Machine-learning estimates for known or invented materials (not calculations):

Q: What does ML-DFT-r2SCAN give for the Ta3Zn/SiO2 interface (remark: a learned potential made the glass; this method failed a lab check)?
A: The effective work function is 4.03 eV.

Q: What does ML-DFT-r2SCAN give for Ti3Ga on amorphous Al2O3 (remark: a learned potential made the glass; this method failed a lab check)?
A: The effective work function is 3.80 eV.

Task: estimate the ML-DFT-r2SCAN result for the crystalline ZrOsC2/Al2O3 interface (remark: a learned potential made the glass; this method failed a lab check).
Answer: effective work function 4.09 eV

Task: estimate the ML-DFT-r2SCAN result for LaPt on amorphous HfO2 with 7 O/nm² between them (remark: a learned potential made the glass; this method failed a lab check).
Answer: effective work function 3.81 eV

Q: What does ML-DFT-r2SCAN give for the crystalline W3HfN4/ZrO2 interface (remark: a learned potential made the glass; this method failed a lab check)?
A: The effective work function is 4.27 eV.

Q: What does ML-DFT-r2SCAN give for Ag3W on amorphous SiO2 (remark: a learned potential made the glass; this method failed a lab check)?
A: The effective work function is 3.95 eV.

Q: What does ML-DFT-r2SCAN give for the Pd3Zr/Al2O3 interface (remark: a learned potential made the glass; this method failed a lab check)?
A: The effective work function is 4.42 eV.

Task: estimate the ML-DFT-r2SCAN result for crystalline Hf on amorphous SiO2 (remark: a learned potential made the glass; this method failed a lab check).
Answer: effective work function 3.66 eV

Q: What does ML-DFT-r2SCAN give for the TcSn/HfO2 interface (remark: a learned potential made the glass; this method failed a lab check)?
A: The effective work function is 4.35 eV.

Task: estimate the ML-DFT-r2SCAN result for the largely disordered Pb3Al/Al2O3 interface (remark: a learned potential made the glass; this method failed a lab check).
Answer: effective work function 3.91 eV

Task: estimate the ML-DFT-r2SCAN result for the largely disordered Tl/Al2O3 interface (remark: a learned potential made the glass; this method failed a lab check).
Answer: effective work function 3.75 eV

Task: estimate the ML-DFT-r2SCAN result for largely disordered LaMg on amorphous HfO2 (remark: a learned potential made the glass; this method failed a lab check).
Answer: effective work function 3.30 eV

Q: What does ML-DFT-r2SCAN give for the AlGa/Al2O3 interface, with 2 interfacial O atoms per nm² (remark: a learned potential made the glass; this method failed a lab check)?
A: The effective work function is 3.83 eV.

Q: What does ML-DFT-r2SCAN give for the Zn3Ni/ZrO2 interface (remark: a learned potential made the glass; this method failed a lab check)?
A: The effective work function is 3.86 eV.

Task: estimate the ML-DFT-r2SCAN result for the Ag3Pt/Al2O3 interface, with 4.5 interfacial O atoms per nm² (remark: a learned potential made the glass; this method failed a lab check).
Answer: effective work function 5.95 eV

Q: What does ML-DFT-r2SCAN give for the crystalline Hf3NbN4/Al2O3 interface (remark: a learned potential made the glass; this method failed a lab check)?
A: The effective work function is 4.99 eV.

Task: estimate the ML-DFT-r2SCAN result for the La/ZrO2 interface, with 4.5 interfacial O atoms per nm² (remark: a learned potential made the glass; this method failed a lab check).
Answer: effective work function 3.52 eV

Task: estimate the ML-DFT-r2SCAN result for the crystalline WAlC2/HfO2 interface (remark: a learned potential made the glass; this method failed a lab check).
Answer: effective work function 4.34 eV

Q: What does ML-DFT-r2SCAN give for the crystalline Si/Al2O3 interface, with 7 interfacial O atoms per nm² (remark: a learned potential made the glass; this method failed a lab check)?
A: The effective work function is 3.99 eV.

Q: What does ML-DFT-r2SCAN give for the Ba3W/Al2O3 interface (remark: a learned potential made the glass; this method failed a lab check)?
A: The effective work function is 3.27 eV.

Task: estimate the ML-DFT-r2SCAN result for the crystalline CuMo/SiO2 interface (remark: a learned potential made the glass; this method failed a lab check).
Answer: effective work function 4.14 eV

Q: What does ML-DFT-r2SCAN give for the In3Sc/HfO2 interface (remark: a learned potential made the glass; this method failed a lab check)?
A: The effective work function is 3.56 eV.

Q: What does ML-DFT-r2SCAN give for the largely disordered BeTi/HfO2 interface (remark: a learned potential made the glass; this method failed a lab check)?
A: The effective work function is 3.65 eV.

Q: What does ML-DFT-r2SCAN give for the crystalline Sc3Hf/HfSiO4 interface, with 7 interfacial O atoms per nm² (remark: a learned potential made the glass; this method failed a lab check)?
A: The effective work function is 3.63 eV.

Q: What does ML-DFT-r2SCAN give for crystalline Mo3Zn on amorphous SiO2 (remark: a learned potential made the glass; this method failed a lab check)?
A: The effective work function is 4.21 eV.

Task: estimate the ML-DFT-r2SCAN result for the crystalline W3TaC4/ZrO2 interface (remark: a learned potential made the glass; this method failed a lab check).
Answer: effective work function 4.04 eV

Q: What does ML-DFT-r2SCAN give for the crystalline Zr3Hf/SiO2 interface (remark: a learned potential made the glass; this method failed a lab check)?
A: The effective work function is 3.63 eV.

Task: estimate the ML-DFT-r2SCAN result for Mg3Si on amorphous HfO2 (remark: a learned potential made the glass; this method failed a lab check).
Answer: effective work function 3.24 eV

Task: estimate the ML-DFT-r2SCAN result for Fe3Hf on amorphous ZrO2 with 7 O/nm² between them (remark: a learned potential made the glass; this method failed a lab check).
Answer: effective work function 4.01 eV

Q: What does ML-DFT-r2SCAN give for the AuMo/ZrO2 interface, with 7 interfacial O atoms per nm² (remark: a learned potential made the glass; this method failed a lab check)?
A: The effective work function is 5.14 eV.

Task: estimate the ML-DFT-r2SCAN result for the Ir3Ag/Al2O3 interface, with 4.5 interfacial O atoms per nm² (remark: a learned potential made the glass; this method failed a lab check).
Answer: effective work function 5.67 eV

Task: estimate the ML-DFT-r2SCAN result for the largely disordered VTi/HfO2 interface, with 7 interfacial O atoms per nm² (remark: a learned potential made the glass; this method failed a lab check).
Answer: effective work function 3.67 eV